Source of all values: a machine-learned model estimating the named method's output, not calculations or measurements. Some random noise has been added.

According to ML-HSE06, the interstitial detachment energy (cost of moving the added interstitial far from the cluster, all species neutral) for an interstitial Au atom attached to the vacancy-dopant cluster SbV in Ge equals 4.0 eV.
ML-HSE06 puts the defect binding energy (pair and separate parts all uncharged, positive means bound) for a defect pair in silicon with a single Cl atom replacing Si next to one C atom in an interstitial position at 2.0 eV.
The ML-r2SCAN number for the best-site segregation energy of one In atom in place of a host Si atom at the BeAu/Si(111) interface (remark: an idealized interface) is -0.9 eV.
Entry for an interstitial Pd atom immediately neighbouring one Ni atom in an interstitial position in InGaAs2 (remark: all defects neutral): ML-HSE06 defect-pair binding energy = about 0.62 eV.
If ML-HSE06 is used for the nearest-neighbour pair of the Au interstitial and an interstitial Ta atom in bulk hexagonal BN, the resulting pair stabilization energy (energy saved by combining two neutral defects into a neutral complex) is 2.44 eV.
If you need the interfacial dopant segregation energy for a single Ga atom replacing Si at the Si(001) face beneath a layer of IrSn (remark: an idealized interface), ML-r2SCAN gives -0.8 eV.
Result for a pair of adjacent defects in Ge comprising Be on a host lattice site and O at an interstitial site, ML-HSE06 level, binding energy (separated minus paired, all defects neutral): about 1.00 eV.
In ML-r2SCAN+rVV10, the film-substrate work of separation (including relaxation, with the impurity remaining on the surface where it is more stable) associated with NiSi(011) (MnP structure) coated with In(101), with 1.2e15 atoms/cm² of N at the boundary (remark: this method has passed no lab check, and failed one on pairs that react) is 1.4 J/m2.
At the ML-r2SCAN level, the interfacial segregation energy for a single Se atom replacing Ge at an interface site in the Fe/Ge(110) stack (remark: an idealized interface) is -2.48 eV.
The ML-r2SCAN result for the minimum segregation energy (interface minus semiconductor interior, at the most favourable site) of one Pt atom in an interstitial position at the buried interface of Cu-covered Si(110) (remark: an idealized interface) is about -1.8 eV.
The pairing energy (isolated neutral defects minus neutral pair, positive if bound) for SiGe, ordered as zinc blende (the real alloy is random) with H at an interstitial site sitting right next to one Hf atom in an interstitial position, according to ML-HSE06, is about 1.3 eV.
Estimated defect-defect binding energy for Cl substituting for O next to a vacant O site in LaAlO3 (remark: all defects neutral) (ML-HSE06): 0.2 eV.
Within ML-HSE06, the neutral binding energy (referenced to the two isolated neutral defects, positive if pairing is favoured) for the B_i defect captured by an empty Ga lattice site in zinc-blende GaAs comes to about 4.6 eV.
